amorphous lanthanum zinc tantalum titanium oxide (Zn/(La+Zn+Ta+Ti) = 0.18, Ta/(La+Zn+Ta+Ti) = 0.12, Ti/(La+Zn+Ta+Ti) = 0.12) was studied in ML-DFT (r2SCAN) (remark: a learned potential made the glass), where its static dielectric constant equals 23.7.
amorphous Fe71Ta29 oxide was studied in ML-DFT (r2SCAN) (remark: a learned potential made the glass), where its static dielectric constant equals 17.0.